ML estimates for known or invented materials.

[ML-hybrid DFT (HSE06)] LaMg5AlZnS9 (Imma): clamped-ion dielectric permittivity ε(∞) = 5.42
[ML-DFT (r2SCAN)] In2Te2Se (Imm2): high-frequency dielectric constant ε∞ (r2SCAN) = 7.98
[ML-r2SCANh] CaIn2As2 (P63/mmc): clamped-ion dielectric permittivity ε(∞) = 11.0
[ML-DFT (r2SCAN)] Ba2Ti3O8 (P4bm): clamped-ion dielectric permittivity ε(∞) = 4.15
[ML-r2SCAN+U+rVV10 and HSE06] Fe(H3PO4)2(H2PO4)2 (P-1): clamped-ion dielectric permittivity ε(∞) = 2.39
[ML-r2SCAN+rVV10 and PBEsol+U] CuPS3 (C2/m): clamped-ion dielectric permittivity ε(∞) = 8.9
[ML-DFT (r2SCAN)] Ba2Gd(CO3)2F3 (Pbcn): clamped-ion dielectric permittivity ε(∞) = 2.78
[ML-DFT (r2SCAN)] CaSc4TaV3O18 (Pmm2): clamped-ion dielectric permittivity ε(∞) = 4.52
[ML-hybrid DFT (HSE06)] BaMn2As2 (I4/mmm): clamped-ion dielectric permittivity ε(∞) = 10.1
[ML-hybrid DFT (HSE06)] KSiPO (P63mc): clamped-ion dielectric permittivity ε(∞) = 4.26
[ML-hybrid DFT (HSE06)] KS4 (C2): clamped-ion dielectric permittivity ε(∞) = 4.15
[ML-DFT (r2SCAN)] Li10Lu10O19 (Imm2): high-frequency dielectric constant ε∞ (r2SCAN) = 4.07
[ML-hybrid DFT (HSE06)] Rb3BS3 (P21/c): clamped-ion dielectric permittivity ε(∞) = 3.17
[ML-hybrid DFT (HSE06)] Sr5CaSc2O8F2 (Fmm2): clamped-ion dielectric permittivity ε(∞) = 3.28
[ML-hybrid DFT (HSE06)] K6Mg2Zn3As2O13 (P1): clamped-ion dielectric permittivity ε(∞) = 2.66
[ML-hybrid DFT (HSE06)] Bi3AlLu4O12 (Pm): clamped-ion dielectric permittivity ε(∞) = 4.44
[ML-DFT (r2SCAN)] K4NaTa5O15 (Pmm2): high-frequency dielectric constant ε∞ (r2SCAN) = 4.69
[ML-r2SCAN+U and HSE06] HfCd2Sn2O8 (I212121): clamped-ion dielectric permittivity ε(∞) = 3.89
[ML-DFT (r2SCAN)] zinc tantalate (P42212): clamped-ion dielectric permittivity ε(∞) = 5.03
[ML-r2SCAN+U and HSE06] SrMgCr(AsO4)2 (P-1): clamped-ion dielectric permittivity ε(∞) = 3.07
[ML-hybrid DFT (HSE06)] Ba4Tb4Eu2Ti3Au2O24 (Fm-3m): clamped-ion dielectric permittivity ε(∞) = 4.97
[ML-DFT (r2SCAN)] Cu2GaAlS4 (I-42m): clamped-ion dielectric permittivity ε(∞) = 6.65
[ML-r2SCAN and r2SCAN+rVV10] BaGa2GeSe6 (P1): clamped-ion dielectric permittivity ε(∞) = 6.46
[ML-hybrid DFT (HSE06)] TiIrZnAl (F-43m): clamped-ion dielectric permittivity ε(∞) = 22.9